Rough figures, taken from calculations and perturbed at random.

With the approximate r²SCAN functional, the Q (diffusion) for diffusion of the Ga_{W}-V_{W} complex in W works out to 5.57 eV.
In approximate r²SCAN, the Q (diffusion) associated with Re migration by the vacancy mechanism in Ir (Fm-3m, fcc, on Ir's site, paired with a vacancy of Ir) is about 5.28 eV.
For the Q (diffusion) of diffusion of the Ge_{Pt}-V_{Pt} complex in Pt, approximate r²SCAN yields about 0.90 eV.
Based on approximate r²SCAN, the Q (diffusion) for diffusion of the Mg_{Nb}-V_{Nb} complex in Nb is estimated at about 3.2 eV.
The approximate r²SCAN data give the Q (diffusion) for diffusion of the Mn_{Ti}-V_{Ti} complex in hcp Ti (P63/mmc, hexagonal) as 3.10 eV.
In approximate r²SCAN, the Q (diffusion) associated with diffusion of the Pt_{Ni}-V_{Ni} complex in Ni is 3.0 eV.
This section concerns diffusion of the Ti_{Mo}-V_{Mo} complex in Mo, whose Q (diffusion) in approximate r²SCAN is 5.15 eV.
Method: approximate r²SCAN; property: Q (diffusion); structure: Au migration by the vacancy mechanism in Ta (Im-3m, bcc, on Ta's site, paired with a vacancy of Ta); value: 4.20 eV.
Checked the approximate r²SCAN Q (diffusion) for Ni migration by the vacancy mechanism in Ru (P63/mmc, hcp, on Ru's site, paired with a vacancy of Ru) and got 4.85 eV.
Within approximate r²SCAN, the Q (diffusion) for diffusion of the Ag_{Nb}-V_{Nb} complex in Nb comes to about 3.12 eV.
Result for diffusion of the Si_{Mo}-V_{Mo} complex in Mo, approximate r²SCAN level, Q (diffusion): about 3.98 eV.
The value we adopt for the approximate r²SCAN Q (diffusion) of Sn migration by the vacancy mechanism in W (Im-3m, bcc, on W's site, paired with a vacancy of W) is about 5.12 eV.
